ML estimates for possibly hypothetical materials.

According to ML-r2SCAN with hybrid band edges, amorphous Sn₀.₆Nb₀.₄O₂.₂/Ge (remark: a learned potential made the glass; this method failed a lab check) has a CBO (insulator relative to the semiconductor) of 0.5 eV.
At the ML-r2SCAN with hybrid band edges level, amorphous Si0.8Sc0.2O1.9 on Si3Ge (remark: a learned potential made the glass; this method failed a lab check) shows a CBO (insulator relative to the semiconductor) of 3.1 eV.